Estimated by a model fitted to DFT

Compound; Symmetry; System; Theory; Result
zinc-blende SiGe; F-43m; Be on Ge's site next to interstitial N, an ordered alloy; surrogate HSE06 hybrid DFT; binding energy (positive if they attract) (Be_Ge(-2) + N_i(+1) → Be_Ge–N_i(-1)) 1.47 eV
β-Si3N4; P63/m; Si on N's site next to interstitial Fe; surrogate HSE06 hybrid DFT; binding energy (positive if they attract) (Si_N(+1) + Fe_i(+2) → Si_N–Fe_i(+3)) 0.24 eV
sapphire (Al2O3); -; Ga_Al–N_i center; ML-estimated HSE06 hybrid DFT; binding energy (positive if they attract) (Ga_Al(0) + N_i(+3) → Ga_Al–N_i(+3)) 0.31 eV
HfSiO4; No. 141; B_Si–Zn_Hf center; ML-estimated HSE06 hybrid DFT; binding energy (positive if they attract) (Fermi level at the valence band's top) 0.65 eV
monoclinic ZrO2; No. 14; Ba_Zr–Sc_Zr center; surrogate HSE06 hybrid DFT; binding energy (positive if they attract) (Ba_Zr(-2) + Sc_Zr(-1) → Ba_Zr–Sc_Zr(-3)) -0.16 eV
zinc-blende GaSb; F-43m; S on Sb's site next to Sn on Ga's site; ML-predicted HSE06 hybrid DFT; binding energy (positive if they attract) (S_Sb(-1) + Sn_Ga(+1) → S_Sb–Sn_Ga(0)) 0.72 eV
hexagonal BN; -; N on B's site next to Zn on B's site; estimated HSE06 hybrid DFT; binding energy (positive if they attract) (Fermi level at the valence band's top) 1.43 eV
wurtzite AlN; No. 186; Mn_Al–Mn_Al center; ML-HSE06 hybrid DFT; binding energy (positive if they attract) (Fermi level at the valence band's top) -1.53 eV
diamond cubic Si; -; S_Si–Li_i center; surrogate HSE06 hybrid DFT; binding energy (positive if they attract) (Fermi level at the conduction band's bottom) 0.78 eV
InGaZnO4; No. 10; Ge_In–Mn_In center, an ordered alloy; ML-estimated HSE06 hybrid DFT; binding energy (positive if they attract) (between neutral defects) 0.01 eV
zinc-blende GaAs; -; Vac_Ga–Fe_i center; surrogate HSE06 hybrid DFT; binding energy (positive if they attract) (v_Ga(-3) + Fe_i(+1) → v_Ga–Fe_i(-2)) 1.67 eV
B4 ZnO; -; Na_Zn–Si_O center; ML-predicted HSE06 hybrid DFT; binding energy (positive if they attract) (Na_Zn(-1) + Si_O(+4) + 2 h⁺ → Na_Zn–Si_O(+5)) 4.61 eV
monoclinic HfO2; -; Li_i–O_i center; ML-estimated HSE06 hybrid DFT; binding energy (positive if they attract) (between neutral defects) 3.19 eV
bixbyite In2O3; -; N_O–P_In center; ML-HSE06 hybrid DFT; binding energy (positive if they attract) (N_O(-1) + P_In(+2) → N_O–P_In(+1)) 1.77 eV
CaF2; No. 225; In_Ca–Sn_Ca center; ML-HSE06 hybrid DFT; binding energy (positive if they attract) (In_Ca(+1) + Sn_Ca(+2) → In_Ca–Sn_Ca(+3)) -0.54 eV
α-quartz SiO2; P3221; Mg on Si's site next to interstitial Na; surrogate HSE06 hybrid DFT; binding energy (positive if they attract) (between neutral defects) 6.93 eV
beta-Ga2O3; -; S_O–Y_Ga center; ML-predicted HSE06 hybrid DFT; binding energy (positive if they attract) (between neutral defects) -0.36 eV
α-SnO; No. 129; Cl_O–Y_Sn center; surrogate HSE06 hybrid DFT; binding energy (positive if they attract) (Cl_O(+1) + Y_Sn(+1) → Cl_O–Y_Sn(+2)) -0.28 eV
C; No. 227; As_C–Ca_C center; ML-HSE06 hybrid DFT; binding energy (positive if they attract) (As_C(+1) + Ca_C(-1) → As_C–Ca_C(0)) 2.38 eV
diamond-cubic Ge; -; Zn_Ge–K_i center; ML-estimated HSE06 hybrid DFT; binding energy (positive if they attract) (between neutral defects) 1.46 eV
zinc-blende GaP; -; Lu_Ga–Ta_Ga center; surrogate HSE06 hybrid DFT; binding energy (positive if they attract) (between neutral defects) 0.16 eV
zinc-blende ZnSe; -; Be_Zn–Cl_i center; estimated HSE06 hybrid DFT; binding energy (positive if they attract) (Fermi level at the valence band's top) 0.41 eV
cubic Y2O3; -; complex of an O vacancy defect and a vanadium interstitial; surrogate HSE06 hybrid DFT; binding energy (positive if they attract) (v_O(0) + vanadium_i(+1) → v_O–vanadium_i(+1)) 0.92 eV
alpha-BeO; -; Li_Be–F_i center; surrogate HSE06 hybrid DFT; binding energy (positive if they attract) (between neutral defects) 2 eV